Estimates for ideal, clean interfaces

Na2S5(110) (Pnma) grown on Ag2SO4(011) (Fddd) was studied in surrogate r²SCAN+rVV10, where its ideal work of separation (W_sep) equals 0.74 J/m2.